Estimated by a model fitted to DFT

| Crystal | Theory | Work of separation [J/m²] |
|---|---|---|
| film of Pm-3m TmAu(110) on I4/mmm NbGa3(101) | estimated r2SCAN+rVV10 | 2.6 |